Properties predicted by machine learning:

Within ML-r2SCANh, a neutral oxygen vacancy defect in Na9Ag3RhNb3O16 (R3m) (O-rich chemical potentials) is found to have a ΔE_f of 1.97 eV.

Within ML-r2SCAN+rVV10, a neutral La vacancy in LaMo3S3 (P63/m) (La-rich) is found to have a ΔE_f of 3.49 eV.

Within ML-r2SCAN+D4, a neutral S vacancy in BaCaS2 (Pmmn) (S-rich) is found to have a ΔE_f of 5.12 eV.

A neutral zinc vacancy defect in lithium zinc bromide (Li2ZnBr4) (Pnma) (Zn-rich chemical potentials) was studied in ML-r2SCAN, where its ΔE_f equals 4.41 eV.

A neutral lithium vacancy defect in Li4NiSn4O12 (Pc) (Li-rich chemical potentials) was studied in ML-r2SCAN, where its ΔE_f equals 5.12 eV.

Within ML-r2SCAN, a neutral yttrium vacancy defect in Y3GaN4 (Cm) (Y-rich chemical potentials) is found to have a ΔE_f of 8.06 eV.

A neutral Te vacancy in AgCuCr2Te2S2 (C2) (Te-rich) was studied in ML-r2SCAN+rVV10, where its ΔE_f equals 2.05 eV.

A neutral Li vacancy in LiCdAs (P4/nmm) (Li-rich) was studied in ML-r2SCAN, where its ΔE_f equals 1.65 eV.